This document contains no calculations or measurements, only machine-learned estimates of what each named method would give. Some random noise has been added.

Going by estimated HSE06, the defect-pair binding energy (all species neutral, positive for attraction) for a complex of Zn on the Ge sublattice and one Y atom in place of a host Ge atom at nearest-neighbour separation in SiGe, ordered as zinc blende (the real alloy is random) should be 1.13 eV.
The defect-pair binding energy (all species neutral, positive for attraction) obtained with estimated HSE06 for the first-neighbour pair formed by Mo on the Si sublattice and Ba occupying one Si site in Si (Fd-3m) is 2.2 eV.
For the pair dissociation energy (energy needed to split the neutral pair into isolated neutral defects) for substitutional As on the Ge site next to La on the Ge sublattice in germanium, the estimated HSE06 value is about 1.6 eV.
Modelling Ge containing one Zn atom in an interstitial position attached to a single S3V defect (remark: all defects neutral) with estimated HSE06, one finds that the stepwise interstitial binding energy is 2.70 eV.
Estimated HSE06 puts the neutral-pair binding energy (positive when the pair is more stable than its separate neutral parts) for Fe on the Ge sublattice paired with substitutional La at nearest-neighbour distance in Ge (Fd-3m) at about 1.7 eV.
For a system consisting of a defect pair in germanium with one La atom in place of a host Ge atom next to substitutional S, the estimated HSE06 pairing energy (isolated neutral defects minus neutral pair, positive if bound) is about 2.7 eV.
In this work, the binding energy (separated minus paired, all defects neutral) for an extra O atom between lattice sites directly beside the Al-on-Ge substitution in SiGe, ordered as zinc blende (the real alloy is random) at the estimated HSE06 level is 1.06 eV.
Here the neutral-state binding energy for Nb substituting for Si directly beside the S_Si substitutional defect in SiGe (F-43m) is given by estimated HSE06 as about 1.1 eV.
In estimated HSE06, the trapping energy (energy released when the neutral cluster binds one more neutral interstitial) associated with the Ru interstitial trapped by a vacancy with four Ga on neighbouring lattice sites in germanium is 2.73 eV.
We consider the first-neighbour pair formed by an extra Li atom between lattice sites and one Sn atom in place of a host Ge atom in SiGe, ordered as zinc blende (the real alloy is random), for which the estimated HSE06 neutral-pair binding energy is -0.1 eV.
The value we adopt for the estimated HSE06 pair binding energy (energy of the isolated neutral defects minus that of the neutral pair) of a pair of adjacent defects in silicon comprising Ge at a site normally held by Si and one Ni atom in an interstitial position is -0.26 eV.
For the pair binding strength (energy by which the neutral pair lies below its separate neutral constituents) for the Fe_Si substitutional defect with P on the Ge sublattice as its nearest neighbour in SiGe, ordered as zinc blende (the real alloy is random), the estimated HSE06 value is 1.7 eV.
Within estimated HSE06, the neutral-pair binding energy (positive when the pair is more stable than its separate neutral parts) for the 1NN complex of a single Mo atom replacing Ge with the Al_Ge substitutional defect in germanium comes to -0.5 eV.
In the estimated HSE06 description of the Cr-on-Ge substitution adjacent to substitutional Co on the Si site in SiGe, ordered as zinc blende (the real alloy is random), the pair stabilization energy (energy saved by combining two neutral defects into a neutral complex) is 1.3 eV.
The table lists the estimated HSE06 pair binding strength (energy by which the neutral pair lies below its separate neutral constituents) for SiGe (F-43m) with an interstitial Cr atom sitting right next to one Bi atom in place of a host Si atom as -0.1 eV.
